crystal; space group; method; interband ε2 (1.25 eV)
trigonal Ta-Ag-Ir-Au compound TaAg₈Ir₃Au₁₂; P3̄m1; ML-DFT-r2SCAN; 36.1
cubic hafnium germanide HfGe₂₂; Fd3̄m; ML-DFT-r2SCAN; 8.4
hexagonal ytterbium chromium phosphide Yb₃CrP₂; P6₃/mmc; ML-DFT-r2SCAN; 13.1
PdPt6Bi; P4/mmm; ML-DFT-r2SCAN; 44.1
Ho15TaSi10C3; P21/c; ML-DFT-r2SCAN; 18.8
hexagonal Sm₅Si₃C; P6₃/mcm; ML-DFT-r2SCAN; 18.3
trigonal Nd₆La₆BaSi₃Ge₃; P3m1; ML-DFT-r2SCAN; 24.1
BaAl; Cmmm; ML-DFT-r2SCAN; 18.4
orthorhombic Al₄SiPIr₄; Pmmm; ML-DFT-r2SCAN; 15.5
cubic PdPtSeAl; F4̄3m; ML-DFT-r2SCAN; 16.6
monoclinic Mn-Co-In compound MnCo₄In₁₁; P2/m; ML-DFT-r2SCAN; 26.5
Sn3In; Pnma; ML-DFT-r2SCAN; 59.1
tetragonal La-Au-In-Sn compound La₂Au₃InSn₄; P4̄m2; ML-DFT-r2SCAN; 31.3
monoclinic ScCo₂Si₁₀Ir₇; Pm; ML-DFT-r2SCAN; 11.1
rhombohedral bismuth tin selenide BiSn₂Se₄; R3̄m; ML-r2SCAN+rVV10; 5.46
hexagonal Zr-Cu-Al compound Zr₃Cu₂Al₄; P6̄m2; ML-DFT-r2SCAN; 24.4